# Learned estimates of DFT results (not first-principles results)

[ML-r2SCAN with hybrid band edges] a-Y0.6Lu0.4O1.5/Si3Ge interface (remark: a learned potential made the glass; this method failed a lab check): conduction band discontinuity (Y0.6Lu0.4O1.5 relative to Si3Ge) = 1.92 eV
[ML-r2SCAN+U] Cs3CoFe3O8 (No. 1): formation energy from the elements = -1.60 eV per atom